Machine-learning estimates for known or invented materials

Within ML-r2SCAN with HSE06 band edges, Cu(Be) in BeO (beryllium oxide) (P63mc) (growth conditions most conducive to defect formation) (remark: further charges may be stable) is found to have a formation energy with Fermi level in mid gap of 1.49 eV.
amorphous Sr67Ag33 oxide was studied in an ML model of a learned potential, where its density equals 4.40 g/cm³.